# Surrogate-model predictions for materials that may not exist

Rb2Cr2UO10 (rubidium chromium uranium oxide) (P-1, #2)
functional: ML-r2SCANh
remark: without LO-TO splitting
highest phonon wavenumber at q = 0 (without LO–TO splitting): 1024 cm^-1

KPaO3 (potassium protactinium oxide) (C2, #5)
functional: ML-HSE
remark: without LO-TO splitting
highest phonon wavenumber at q = 0 (without LO–TO splitting): 700 cm^-1

La-Hf-Al compound LaHfAl8 (I4/mmm, #139)
functional: ML-r²SCAN
remark: without LO-TO splitting
highest phonon wavenumber at q = 0 (without LO–TO splitting): 369 cm^-1

Gd3MgHO5 (Cmc21)
functional: ML-r²SCAN
remark: without LO-TO splitting
highest phonon wavenumber at q = 0 (without LO–TO splitting): 1324 cm^-1

Na2ZnBiMoO7 (P1, #1)
functional: ML-r²SCAN
remark: without LO-TO splitting
highest phonon wavenumber at q = 0 (without LO–TO splitting): 809 cm^-1

MnMoC2 (manganese molybdenum carbide) (R3m, #160)
functional: ML-r²SCAN
remark: without LO-TO splitting
highest phonon wavenumber at q = 0 (without LO–TO splitting): 753 cm^-1

La2Co2AlC (lanthanum cobalt aluminum carbide) (Immm, #71)
functional: ML-r²SCAN
remark: without LO-TO splitting
highest phonon wavenumber at q = 0 (without LO–TO splitting): 845 cm^-1

LiMgHg3PS6 (Pmn2_1, #31)
functional: ML-r²SCAN
remark: without LO-TO splitting
highest phonon wavenumber at q = 0 (without LO–TO splitting): 533 cm^-1

Ba3Sr2ZnSbAu3 (I-42m)
functional: ML-r2SCAN+rVV10
remark: without LO-TO splitting
highest phonon wavenumber at q = 0 (without LO–TO splitting): 136 cm^-1

Na2CdGaF7 (sodium cadmium gallium fluoride) (Imma, #74)
functional: ML-r²SCAN
remark: without LO-TO splitting
highest phonon wavenumber at q = 0 (without LO–TO splitting): 584 cm^-1

MgSc2Mn2Se6S (Pc, #7)
functional: ML-r2SCAN+rVV10
remark: without LO-TO splitting
highest phonon wavenumber at q = 0 (without LO–TO splitting): 322 cm^-1

Rb3BiNp2O9 (rubidium bismuth neptunium oxide) (Cm, #8)
functional: ML-r²SCAN
remark: without LO-TO splitting
highest phonon wavenumber at q = 0 (without LO–TO splitting): 732 cm^-1

Hf(AsS4)F (Pnma, #62)
functional: ML-r²SCAN
remark: without LO-TO splitting
highest phonon wavenumber at q = 0 (without LO–TO splitting): 541 cm^-1

Ca2Zn2TeSe3 (C2)
functional: ML-HSEsol
remark: without LO-TO splitting
highest phonon wavenumber at q = 0 (without LO–TO splitting): 242 cm^-1

NaSbTeO5 (P-1, #2)
functional: ML-r²SCAN
remark: without LO-TO splitting
highest phonon wavenumber at q = 0 (without LO–TO splitting): 810 cm^-1

MgTeO3 (Pnma, #62)
functional: ML-r2SCAN+U
remark: without LO-TO splitting
highest phonon wavenumber at q = 0 (without LO–TO splitting): 723 cm^-1

PrMn3CrAg5As2O13 (Pmma)
functional: ML-r2SCAN+U
remark: without LO-TO splitting
highest phonon wavenumber at q = 0 (without LO–TO splitting): 761 cm^-1

Cu2FeSnS4 (copper iron tin sulfide) (P-42m, #111)
functional: ML-r²SCAN
remark: without LO-TO splitting
highest phonon wavenumber at q = 0 (without LO–TO splitting): 335 cm^-1

Zn2HfO4 (P4322)
functional: ML-r²SCAN
remark: without LO-TO splitting
highest phonon wavenumber at q = 0 (without LO–TO splitting): 701 cm^-1

LaMgB5O10 (P2_1/c, #14)
functional: ML-r²SCAN
remark: without LO-TO splitting
highest phonon wavenumber at q = 0 (without LO–TO splitting): 1409 cm^-1

BaHgS2 (barium mercury sulfide) (Pmc2_1, #26)
functional: ML-r2SCAN+rVV10
remark: without LO-TO splitting
highest phonon wavenumber at q = 0 (without LO–TO splitting): 335 cm^-1

Bi2Zr3S6 (bismuth zirconium sulfide) (P6_3/mcm, #193)
functional: ML-r²SCAN
remark: without LO-TO splitting
highest phonon wavenumber at q = 0 (without LO–TO splitting): 368 cm^-1

MgTm2S4 (Pnma)
functional: ML-r²SCAN
remark: without LO-TO splitting
highest phonon wavenumber at q = 0 (without LO–TO splitting): 397 cm^-1

K3AgFe2O8 (potassium silver iron oxide) (P-3m1, #164)
functional: ML-r2SCAN+U
remark: without LO-TO splitting
highest phonon wavenumber at q = 0 (without LO–TO splitting): 901 cm^-1